Machine-learning estimates, not calculations

K (100) [Im3̄m] on an YMg (100) [Pm3̄m] substrate / ML-r²SCAN+rVV10 / interface separation energy 0.57 J/m²
Mo(110) on Ti-ended Ti2SC(0001) (211 MAX structure) / ML-r²SCAN+rVV10 (remark: this method has passed no lab check, and failed one on pairs that react) / work of interfacial separation per unit area 4.63 J/m²
HfSe₃ (001) [P2₁/m] on a LaAlO₃ (112̄0) [R3̄c] substrate / ML-r²SCAN+rVV10 / interface separation energy 0.42 J/m²
Cs₂S (001) [Pnma] on a CaSnO₃ (101̄4) [R3̄] substrate / ML-r²SCAN+rVV10 / interface separation energy 0.79 J/m²
InF₃ (0001) [R3̄c] on a CaNb₂O₄ (010) [Pbcm] substrate / ML-r²SCAN+rVV10 / interface separation energy 1.93 J/m²
Cr₃C₂ (001) [Pnma] on a RbLuO₂ (0001) [R3̄m] substrate / ML-r²SCAN+rVV10 (remark: this method failed a lab check: work of separation) / interface separation energy 0.55 J/m²
Fddd Sc2Se3(001) on Pbam Bi2Al4O9(010) / ML-r²SCAN+rVV10 / interface separation energy 0.43 J/m²
Ti₂C (111) [Fd3̄m] on an InAs (110) [F4̄3m] substrate / ML-r²SCAN+rVV10 (remark: this method failed a lab check: work of separation) / interface separation energy 2.81 J/m²
Li (111) [Im3̄m] on a TbZn (111) [Pm3̄m] substrate / ML-r²SCAN+rVV10 / interface separation energy 1.7 J/m²
Pt (111) [Fm3̄m] on an AlPO₄ (0001) [P3₁21] substrate / ML-r²SCAN+rVV10 (remark: this method failed a lab check: work of separation) / interface separation energy 1.58 J/m²
Bi (0001) [R3̄m] on a CaO₂ (001) [I4/mmm] substrate / ML-r²SCAN+rVV10 (remark: this method failed a lab check: work of separation) / interface separation energy 0.38 J/m²
P63/mmc Hf(0001) on P6/mmm TaB2(0001) / ML-r²SCAN+rVV10 / interface separation energy 7.75 J/m²
NbN (101̄0) [P6̄m2] on an YH₂ (110) [Fm3̄m] substrate / ML-r²SCAN+rVV10 / interface separation energy 2.14 J/m²
Mo₃Al₂C (100) [P4₁32] on an InNbO₄ (111̄) [P2/c] substrate / ML-r²SCAN+rVV10 (remark: this method failed a lab check: work of separation) / interface separation energy 2.17 J/m²
Zn (101̄0) [P6₃/mmc] on a Li₂Te (110) [Fm3̄m] substrate / ML-r²SCAN+rVV10 (remark: this method failed a lab check: work of separation) / interface separation energy 0.52 J/m²
MnF₂ (100) [P4₂/mnm] on a Zn₂V₂O₇ (111) [C2/m] substrate / ML-r²SCAN+rVV10 / interface separation energy 0.65 J/m²